Estimated by a model fitted to DFT

## lanthanum(0001) (P63/mmc)/tantalum monoboride (001) (Cmcm) stack
ML-predicted r²SCAN+rVV10 results
work of separation: 3.09 J/m²

## ytterbium(100) (Fm-3m)/MgAg(110) (Pm-3m) stack
ML-predicted r²SCAN+rVV10 results
work of separation: 1.73 J/m²

## Pm-3m TbMg(110) on P6/mmm SrPd5(0001)
ML-predicted r²SCAN+rVV10 results
work of separation: 3.83 J/m²

## gallium nitride (110) (F-43m)/barium hydride iodide (001) (P4/nmm) stack
ML-predicted r²SCAN+rVV10 results
work of separation: 0.56 J/m²

## V6C5(0001) (P3112)/pentaniobium trisilicide (110) (I4/mcm) stack
ML-predicted r²SCAN+rVV10 results
work of separation: 5.25 J/m²

## aluminum(111) (Fm-3m)/sodium(110) (Im-3m) stack
ML-predicted r²SCAN+rVV10 results
work of separation: 0.91 J/m²

## YZn(111) (Pm-3m)/ruthenium aluminide (111) (Pm-3m) stack
ML-predicted r²SCAN+rVV10 results
work of separation: 4.24 J/m²

## magnesium telluride (10-10) (P63mc)/CaCd2P2(10-11) (P-3m1) stack
ML-predicted r²SCAN+rVV10 results
work of separation: 0.63 J/m²

## SrMg(111) (Pm-3m)/YZn(100) (Pm-3m) stack
ML-predicted r²SCAN+rVV10 results
work of separation: 1.83 J/m²

## tantalum hemicarbide (0001) (P-3m1)/terbium(0001) (P63/mmc) stack
ML-predicted r²SCAN+rVV10 results
work of separation: 3.37 J/m²

## hafnium diboride (10-11) (P6/mmm)/molybdenum ditelluride (0001) (P63/mmc) stack
ML-predicted r²SCAN+rVV10 results
remark: this method failed a lab check: work of separation
work of separation: 0.73 J/m²

## HoHg(110) (Pm-3m)/TbMg(111) (Pm-3m) stack
ML-predicted r²SCAN+rVV10 results
work of separation: 2.14 J/m²

## P6/mmm LaCu2(0001) on Im-3m Na(110)
ML-predicted r²SCAN+rVV10 results
work of separation: 1.3 J/m²

## Fm-3m ScSb(100) on R-3m TlBiS2(0001)
ML-predicted r²SCAN+rVV10 results
remark: this method failed a lab check: work of separation
work of separation: 0.37 J/m²

## film of nickel monoaluminide (110) on potassium chloride (001) (rock salt structure)
ML-predicted r²SCAN+rVV10 results
remark: this method failed a lab check: a work of adhesion's change between two substrates
work of separation: 0.34 J/m²

## Pt6Si5(001) (P21/m)/cesium hexachloroplatinate (111) (Fm-3m) stack
ML-predicted r²SCAN+rVV10 results
remark: this method failed a lab check: work of separation
work of separation: 0.7 J/m²

## Os(0001) on S-ended Ti2SC(0001) (211 MAX structure)
ML-predicted r²SCAN+rVV10 results
remark: this method has passed no lab check, and failed one on pairs that react
work of separation: 2.47 J/m²

## hafnium oxide (001) (P42/nmc)/silica(110) (I-42d) stack
ML-predicted r²SCAN+rVV10 results
work of separation: 2.72 J/m²

## Fm-3m Rh(111) on I4/mcm Co2B(110)
ML-predicted r²SCAN+rVV10 results
work of separation: 4.84 J/m²

## R-3c LaAlO3(10-14) on F-43m HfPdSn(110)
ML-predicted r²SCAN+rVV10 results
work of separation: 1.91 J/m²

## Ta3AlC2(0001) (P63/mmc)/Ba3SnO(100) (Pm-3m) stack
ML-predicted r²SCAN+rVV10 results
work of separation: 2.04 J/m²

## Sb2Te(0001) (P-3m1)/YMg(100) (Pm-3m) stack
ML-predicted r²SCAN+rVV10 results
work of separation: 2.93 J/m²

## nickel arsenide (10-10) (P63/mmc)/cobalt(100) (Fm-3m) stack
ML-predicted r²SCAN+rVV10 results
work of separation: 2.8 J/m²

## aluminum diboride (10-12) (P6/mmm)/cadmium selenide (110) (F-43m) stack
ML-predicted r²SCAN+rVV10 results
remark: this method failed a lab check: work of separation
work of separation: 1.09 J/m²

## titanium nitride (100) (Fm-3m)/NbRuSb(110) (F-43m) stack
ML-predicted r²SCAN+rVV10 results
remark: this method failed a lab check: work of separation
work of separation: 1.74 J/m²

## film of strontium(001) on barium tungstate (001) (scheelite structure)
ML-predicted r²SCAN+rVV10 results
remark: this method failed a lab check: a work of adhesion's change between two substrates
work of separation: 0.79 J/m²

## I-42m Cu2CdSnTe4(103) on P63/mmc MoS2(0001)
ML-predicted r²SCAN+rVV10 results
work of separation: 0.21 J/m²

## P63/mmc ZrNi3(10-10) on P63/mmc Ti(10-11)
ML-predicted r²SCAN+rVV10 results
work of separation: 4.86 J/m²

## Fm-3m MnO(100) on F-43m LiAlSi(110)
ML-predicted r²SCAN+rVV10 results
work of separation: 1.05 J/m²

## titanium aluminide (101) (P4/mmm)/zirconia(111) (Fm-3m) stack
ML-predicted r²SCAN+rVV10 results
remark: this method failed a lab check: work of separation
work of separation: 1.83 J/m²

## Nb3B2(110) (P4/mbm)/silver indium sulfide (101) (I-42d) stack
ML-predicted r²SCAN+rVV10 results
remark: this method failed a lab check: work of separation
work of separation: 3 J/m²

## CuAu(101) on YAlO3(001) (orthorhombic perovskite structure)
ML-predicted r²SCAN+rVV10 results
remark: this method failed a lab check: a work of adhesion's change between two substrates
work of separation: 1.23 J/m²